Y₃Ge₄ in Cmcm, orthorhombic
functional: ML-r2SCAN meta-GGA
D(E_F): 0.30 per eV per atom